Machine-learning estimates, not calculations

{"formula": "monoclinic gallium sesquioxide", "case": "substitutional tantalum impurity at the gallium site paired with a substitutional boron impurity at the gallium site", "xc": "ML-HSE06", "Eb (B_Ga⁰ + Ta_Ga⁺² ⇌ (B_Ga–Ta_Ga)⁺², positive means attraction) [eV]": 0.32}
{"formula": "α-quartz germanium(IV) oxide", "case": "substitutional sulfur impurity at the oxygen site paired with a substitutional nickel impurity at the germanium site", "xc": "surrogate HSE06", "remark": "shallow levels aren't counted", "trap depth Ec − Et (+1/+2) [eV]": 4.03}
{"formula": "zirconium(IV) silicate (ZrSiO₄)", "sg": "I4₁/amd, no. 141", "case": "substitutional nitrogen impurity at the oxygen site paired with a substitutional chlorine impurity at the oxygen site", "xc": "ML-predicted HSE06", "Eb (Cl_O⁺¹ + N_O⁰ ⇌ (Cl_O–N_O)⁺¹, positive means attraction) [eV]": 0.24}
{"formula": "zinc-blende carborundum", "case": "substitutional selenium impurity at the carbon site paired with carbon on the silicon site", "xc": "ML-predicted HSE06", "Eb (C_Si⁰ + Se_C⁺² ⇌ (C_Si–Se_C)⁺², positive means attraction) [eV]": 0.83}
{"formula": "cubic gallium(III) antimonide", "case": "vacancy on the gallium sublattice paired with a substitutional sulfur impurity at the antimony site", "xc": "ML-estimated HSE06", "Eb (EF at midgap, positive means attraction) [eV]": 1.18}
{"formula": "zinc-blende gallium monophosphide", "sg": "F4̄3m, no. 216", "case": "substitutional zirconium impurity at the gallium site paired with a substitutional zinc impurity at the gallium site", "xc": "ML-estimated HSE06", "Eb (Zn_Ga⁻¹ + Zr_Ga⁺¹ ⇌ (Zn_Ga–Zr_Ga)⁰, positive means attraction) [eV]": 0.43}
{"formula": "monoclinic zirconium(IV) oxide", "sg": "P2₁/c, no. 14", "case": "sodium in an interstitial position paired with chromium in an interstitial position", "xc": "surrogate HSE06", "Eb (Crᵢ⁰ + Naᵢ⁺¹ ⇌ (Crᵢ–Naᵢ)⁺¹, positive means attraction) [eV]": 0.23}
{"formula": "sinoite (disilicon dinitride oxide)", "case": "vacancy on the nitrogen sublattice paired with a substitutional tellurium impurity at the oxygen site", "xc": "ML-predicted HSE06", "Eb (Te_O⁺¹ + V_N⁺¹ ⇌ (Te_O–V_N)⁺², positive means attraction) [eV]": 0.79}
{"formula": "hafnium zirconate (HfZrO₄)", "sg": "Pc, no. 7", "case": "substitutional titanium impurity at the hafnium site paired with a substitutional germanium impurity at the hafnium site, an ordered alloy", "xc": "estimated HSE06", "Eb (Ge_Hf⁺¹ + Ti_Hf⁺¹ ⇌ (Ge_Hf–Ti_Hf)⁺², positive means attraction) [eV]": 0.13}
{"formula": "bixbyite diindium trioxide", "case": "oxygen self-interstitial paired with the indium self-interstitial", "xc": "ML-predicted HSE06", "Eb (Inᵢ⁺³ + Oᵢ⁰ ⇌ (Inᵢ–Oᵢ)⁺³, positive means attraction) [eV]": 0.53}
{"formula": "hexagonal boron nitride", "case": "substitutional tantalum impurity at the boron site paired with a substitutional aluminum impurity at the boron site", "xc": "surrogate HSE06", "Eb (EF at midgap, positive means attraction) [eV]": 0.53}
{"formula": "elemental silicon-I", "case": "substitutional phosphorus paired with substitutional oxygen", "xc": "surrogate HSE06", "remark": "shallow levels aren't counted", "trap level Et − Ev (−1/0) [eV]": 1.03}
{"formula": "zinc-blende cadmium(II) telluride", "case": "migration of the manganese interstitial, +1 charge state", "xc": "surrogate r2SCAN", "migration barrier [eV]": 0.37}
{"formula": "C", "sg": "Fd-3m", "case": "As migration by the interstitial mechanism, diamond-cubic, charge -1", "xc": "ML-r2SCAN", "migration barrier [eV]": 5}
{"formula": "rutile tin(IV) oxide", "sg": "P4₂/mnm, no. 136", "case": "substitutional nickel impurity at the tin site paired with a substitutional niobium impurity at the tin site", "xc": "surrogate HSE06", "remark": "shallow levels aren't counted", "trap level Et − Ev (0/+1) [eV]": 0.81}
{"formula": "α-germanium", "case": "substitutional tellurium paired with substitutional carbon", "xc": "ML-estimated HSE06", "remark": "shallow levels aren't counted", "trap level Et − Ev (0/+1) [eV]": 0.5}
{"formula": "o-hafnium(IV) oxide", "sg": "Pca2₁, no. 29", "case": "oxygen self-interstitial paired with iron in an interstitial position", "xc": "estimated HSE06", "Eb (neutral pair from neutral constituents, positive means attraction) [eV]": 2.86}
{"formula": "zinc-blende ZnS", "case": "diffusion of the Cu_Zn-V_Zn complex, -2 charge state", "xc": "ML-r2SCAN", "migration barrier [eV]": 1.29}
{"formula": "θ-aluminum(III) oxide", "case": "migration of the gold interstitial, +3 charge state", "xc": "ML-r2SCAN", "migration barrier [eV]": 1.11}
{"formula": "orthorhombic yttrium(III) fluoride", "case": "diffusion of the N_F-V_F complex, -1 charge state", "xc": "surrogate HSE06", "migration barrier [eV]": 0.86}
{"formula": "rhombohedral lanthanum aluminium oxide", "sg": "R3̄c, no. 167", "case": "carbon in an interstitial position paired with a substitutional beryllium impurity at the aluminum site", "xc": "ML-estimated HSE06", "remark": "shallow levels aren't counted", "trap level Et − Ev (0/+1) [eV]": 2.66}
{"formula": "zircon-type hafnium(IV) silicate", "case": "hafnium self-interstitial paired with a substitutional aluminum impurity at the hafnium site", "xc": "ML-predicted HSE06", "Eb (Al_Hf⁻¹ + Hfᵢ⁺¹ ⇌ (Al_Hf–Hfᵢ)⁰, positive means attraction) [eV]": 1.63}
{"formula": "α-calcium difluoride", "case": "chromium in an interstitial position paired with a substitutional yttrium impurity at the calcium site", "xc": "ML-estimated HSE06", "Eb (Y_Ca⁺¹ + Crᵢ⁺¹ ⇌ (Y_Ca–Crᵢ)⁺², positive means attraction) [eV]": -0.39}
{"formula": "beta-trisilicon tetranitride", "case": "substitutional antimony impurity at the silicon site paired with a substitutional boron impurity at the silicon site", "xc": "ML-estimated HSE06", "remark": "shallow levels aren't counted", "trap level Et − Ev (0/+1) [eV]": 0.24}